SnGa2CaO6 (R3, #146) by ML-HSEsol -> predicted E_gap 4.27 eV
MoRb10As14O2S2I2 (P1, #1) by ML-GW (G0W0 from HSE06) -> predicted E_gap 2.20 eV
Si2Ga2As4O13 (Pba2, #32) by ML-HSE06 hybrid DFT -> predicted E_gap 5.42 eV
FrLuAs (P-1) by ML-HSE06 hybrid DFT -> predicted E_gap 0.03 eV
RbIrCdH6 (P312) by ML-HSE06 hybrid DFT -> predicted E_gap 3.88 eV
ZnBe2F6 (I4/mmm) by ML-HSE06 hybrid DFT -> predicted E_gap 8.08 eV
TaGaSrBaO6 (F-43m, #216) by ML-HSE06 hybrid DFT -> predicted E_gap 5.68 eV
MgGe2B2O8 (P-42m, #111) by ML-HSE06 hybrid DFT -> predicted E_gap 5.64 eV
Pb16GaSb12Ti3O48 (P1, #1) by ML-HSE06 hybrid DFT -> predicted E_gap 1.36 eV
GaCoCaO4 (P4_122, #91) by ML-HSE06 hybrid DFT -> predicted E_gap 3.88 eV
HgGaAlS4 (Fddd, #70) by ML-HSE06 hybrid DFT -> predicted E_gap 2.77 eV
potassium tetrahydroaluminate (P4_2/n, #86) by ML-GW (G0W0 from r2SCAN) -> predicted E_gap 7.51 eV
LaRhPdSn (P-6m2) by ML-HSE06 hybrid DFT -> predicted E_gap 0.00 eV
Y5Si3N9 (I4_1/a, #88) by ML-HSE06 hybrid DFT -> predicted E_gap 3.43 eV
Ni2La8B2ICl7 (C2/m, #12) by ML-HSE06 hybrid DFT -> predicted E_gap 0.00 eV
Al2Se2Te (Imm2, #44) by ML-DD-r2SCANH with spin-orbit coupling -> predicted E_gap 2.87 eV
Ba2OSe (P4/nmm, #129) by ML-HSE06+D3 -> predicted E_gap 2.91 eV
HoCsS2 (P6_3/mmc, #194) by ML-HSE06 hybrid DFT (remark: 4f levels left out) -> predicted E_gap 3.08 eV
NaAgCoBr4 (Pccm) by ML-HSE06 hybrid DFT -> predicted E_gap 3.56 eV
HoB3O6 (P-3, #147) by ML-HSE06 hybrid DFT (remark: 4f levels left out) -> predicted E_gap 7.19 eV
Ba3GeS5 (I4/mcm, #140) by ML-HSE06 with spin-orbit coupling -> predicted E_gap 2.65 eV
TiCr4Tc3F24 (R-3) by ML-HSE06 hybrid DFT -> predicted E_gap 2.71 eV
K2AsTaO6 (Fm-3m, #225) by ML-HSE06 hybrid DFT -> predicted E_gap 3.44 eV
InCdPbCuSe4 (I-4, #82) by ML-DD-r2SCANH with spin-orbit coupling -> predicted E_gap 0.92 eV